# Surrogate-model predictions for real and hypothetical materials

| crystal | space group | theory | remark | max. atomic moment [μB] |
|---|---|---|---|---|
| Ag₆V₂O₇ | C2/c, monoclinic | ML-r²SCAN+rVV10 | - | 0.5 |
| Mo₃N₄ | Pbcm, orthorhombic | ML-r2SCAN | - | 0.7 |
| Co₂Pd₅PbTeS | I4mm, tetragonal | ML-r2SCAN | - | 1.8 |
| MnV₂TeO₇ | P1̄, triclinic | ML-r²SCAN+U | - | 4 |
| Mn₂AlNi₃Bi₄O₁₅ | Cm, monoclinic | ML-r²SCAN+U | - | 2.7 |
| Y₂Ir₃Ge | Immm, orthorhombic | ML-r2SCAN | - | 0.19 |
| Ni₆GeO₈ | Fm3̄m, cubic | ML-r²SCAN+U+rVV10 | - | 1.7 |
| Y₄Er₂Cd₃Ni₆ | I4/m, tetragonal | ML-r2SCAN | 4f moments left out | 0.13 |
| Ce₂Cl₅F₂ | Cmmm, orthorhombic | ML-r²SCAN+U | - | 0.7 |
| RaMg₂Fe₂Co₂O₁₀ | P4₁22, tetragonal | ML-r2SCAN | - | 3.6 |
| HgVTe₃O₁₂ | P2/c, monoclinic | ML-r²SCAN+U | - | 0.8 |
| Bi7MoPS10 | P63/mmc | ML-r²SCAN+rVV10 | - | 2.0 |